Properties predicted by machine learning for materials that may not exist (not calculations).

With ML-DFT-r2SCAN, we obtain for the Ir(Pd) alloy at 400 K a free energy of segregation to grain boundaries of -0.36 eV.
With ML-DFT-r2SCAN, we obtain for Nb in W at 700 K a free energy of segregation to grain boundaries of -0.31 eV.
With ML-DFT-r2SCAN, we obtain for Cd in Pt at 400 K a free energy of segregation to grain boundaries of -0.23 eV.
Calculations on the Cu(Ca) alloy at 450 K with ML-DFT-r2SCAN yield a free energy of segregation to grain boundaries of -1.41 eV.
With ML-DFT-r2SCAN, we obtain for the Rh(Zn) alloy at 650 K a free energy of segregation to grain boundaries of -0.24 eV.
With ML-DFT-r2SCAN, we obtain for the Ni(Mn) alloy at 500 K a free energy of segregation to grain boundaries of -0.22 eV.
With ML-DFT-r2SCAN, we obtain for the Rh(Mn) alloy at 400 K a free energy of segregation to grain boundaries of -0.14 eV.
With ML-DFT-r2SCAN, we obtain for Li solute in hcp Co at 500 K a free energy of segregation to grain boundaries of -0.21 eV.